Estimates, from a fitted model

Columns: ML-estimated band gap [electron volts]; ML-estimated average volume per atom [Å³]; ML-estimated dielectric constant ε_∞; ML-estimated Debye temperature Θ_D [K]; ML-estimated bulk modulus B [GPa]
orthorhombic K$_2$ZrAgS$_4$ [Fddd, orthorhombic] = 2.43 26.3 4.67 216 27
Sr3SiS [Pnma] = 0.98 31.3 9.4 269 39
Cs2PbBr0.44Cl5.56 = 2.92 32.3 3.04 124 11
orthorhombic C$_7$RhOF$_4$ [Pna2$_1$, orthorhombic] = 2.61 14.21 3.01 207 12
AgGaBr$_{0.4}$Cl$_{3.6}$ = 4.17 27.4 2.92 141 14
Fe$_{1.5876}$Co$_{0.1764}$H$_{2.529}$F = 2.61 8.19 4.21 454 72
Ba$_2$MgSe$_3$ = 3.11 30.6 5.1 215 42
RbLaSiS4 = 3.91 26.5 4.63 226 26